Machine-learning estimates, not calculations

- Be(0001) bonded to RhSi(110): ML-predicted r2SCAN+rVV10 (remark: this method has passed no lab check, and failed one on pairs that react) reversible work per unit area to separate the interface into two free surfaces 2.58 J m⁻²
- film of tetragonal Nb5Si3(101) on B2 TbMg(110): ML-predicted r2SCAN+rVV10 work per unit area to separate the interface into two free surfaces 2.47 J m⁻²
- film of orthorhombic ZnGeN2(010) on monoclinic Ta2O5(110): ML-predicted r2SCAN+rVV10 work per unit area to separate the interface into two free surfaces 1.3 J m⁻²
- Im-3m Nb(111) on Pmmn RuB2(100): ML-predicted r2SCAN+rVV10 work per unit area to separate the interface into two free surfaces 4.43 J m⁻²